ML-r²SCAN gives Ba4Sr2CeGe2N8 (P-1) an electronic part of the relative permittivity (εel) of 6.42. ML-r2SCAN+U gives Ba2Sr2Ni7GaV8O32 (P1) an electronic part of the relative permittivity (εel) of 4.41. ML-HSE predicts that Zn2V3O8 (P1) has an electronic part of the relative permittivity (εel) of 4.98. ML-r²SCAN gives Al3As3Pb2O14 (P2_1/c) a high-frequency dielectric constant ε∞ (r2SCAN) of 3.50. ML-r²SCAN gives LiTaSiO5 (C2/c) an electronic part of the relative permittivity (εel) of 3.57. ML-HSE predicts that SrAgLaF6 (P312) has an electronic part of the relative permittivity (εel) of 2.21. ML-r2SCANh gives Y2LuTa3Ir3O18 (P-1) an electronic part of the relative permittivity (εel) of 6.45. ML-r²SCAN gives RaNd2PdO5 (P4/mbm) an electronic part of the relative permittivity (εel) of 5.16. ML-r²SCAN predicts that NO2 (P-4c2) has a high-frequency dielectric constant ε∞ (r2SCAN) of 2.57. ML-r2SCAN0 gives CaHgO2 (R-3m) an electronic part of the relative permittivity (εel) of 3.45. ML-r²SCAN predicts that RbIrPbH6 (P-42_1m) has an electronic part of the relative permittivity (εel) of 4.64. ML-r2SCANh predicts that Sr6MgNb4CdO18 (P-3m1) has an electronic part of the relative permittivity (εel) of 4.20.